Crystal, Symmetry, Functional, Predicted VBM–CBM gap [eV]
OsAg3I2Br6, "C2/m, monoclinic", ML-r²SCAN+rVV10, 0.0